Calculated results with some random noise added

Compound, Space group, System, Method, Remark, Result
alpha-quartz SiO2, -, 1NN complex of substitutional C on the O site with a single Hf atom replacing Si, approximate HSE06, C_O–Hf_Si(+4) can rearrange into a lower defect; C_O–Hf_Si(+4) has rearranged away from the named sites; C_O–Hf_Si(+4) may not be converged; C_O–Hf_Si(+3) has rearranged away from the named sites; C_O–Hf_Si(+3) may not be converged; the host may rearrange around C_O–Hf_Si(+3); the host may rearrange around C_O–Hf_Si(+4), transition level above valence band (+4/+3) 0.81 eV
ZnS, F-43m, "interstitial H diffusion, zinc-blende, charge -1", approximate r2SCAN, -, migration barrier (in all three dimensions) 1.26 eV